# Machine-learning estimates for materials that may not exist (not calculations)

Calculations on cubic CsCl(110) deposited on cubic BP(110) with ML-r2SCAN+rVV10 yield an interface dipole Δ of -0.48 eV.

With ML-r2SCAN+rVV10, we obtain for tetragonal AlInP2(001) [zincblende (100)] deposited on tetragonal BaTe3(001), coincidence cell 2 an interface dipole Δ of -0.39 eV.

With ML-r2SCAN+rVV10, we obtain for Pm-3m MgAg(100) on I-42d CuGaSe2(110) an interface dipole Δ of -0.92 eV.

With ML-r2SCAN+rVV10, we obtain for hexagonal V2AlC(0001) deposited on orthorhombic Ba2ZnSb2(010) an interface dipole Δ of 2.48 eV.